Surrogate-model predictions for known or invented materials

At the ML-r²SCAN level, Sn2AlAs (I-42d) (at 300 K) shows a cutoff frequency for 50% of the phonon heat transport of 37.2 cm-1.
According to ML-r²SCAN, Sr3Ca5Mg2Ni10P5 (Ima2) has a magnetization M of 0.001 Bohr magnetons per atom.
At the ML-r²SCAN level, Sc21Zn15InNi14 (I4mm) shows a minimum Drude plasma frequency over polarization directions of 2.25 eV.
At the ML-r2SCAN+rVV10 level, NaSe3I (Pmna) (at 300 K) shows a median phonon mean free path for heat conduction of 7.9 nm.
At the ML-r2SCAN+rVV10 level, a (130)-oriented Y5ZnTe4 surface (I4/m) shows a direction-averaged surface stress (tensile positive) of 1.07 N/m.
At the ML-r2SCAN with HSE06 band edges level, Al_Sr in SrAl4Se7 (Pmn21) (in the growth that favours it most) (remark: further charges may be stable) shows a formation energy (charge 0, Fermi level at VBM) of 1.44 eV.
At the ML-r2SCAN with HSE06's shift level, amorphous Al2O3-TiO2 (molar ratio 68.1:31.9) (remark: a learned potential made the glass; this method failed a lab check) shows a refractive index at a wavelength of 633 nm of 1.833.
At the ML-r²SCAN level, Ni2GeSe3 (P63/m) shows an electronic polarizability of 23.6 Å³ per formula unit.